Estimates, from a fitted model

Columns: ML-estimated band gap [eV]; ML-estimated thermal conductivity λ [W m⁻¹ K⁻¹]; ML-estimated average volume per atom [Å³/atom]
RbHf2InW6O24 3.84 2.01 15.91
Pr$_{0.75}$Nd$_{0.25}$Y$_{3}$S$_{6}$ 2.24 1.36 23.2
Na$_{2}$Cd$_{3}$Se$_{4}$O$_{12}$ 4.75 1.38 14.82
K$_{3}$DyS$_{3}$ 3.12 1.58 29.6
AgErSO 2.59 1.79 16.83
Sr2B4H2O9 6.35 2.28 10.22
SbRuS 0.95 10.4 18.11
H$_{6}$INO$_{4}$ 3.78 1.00 10.75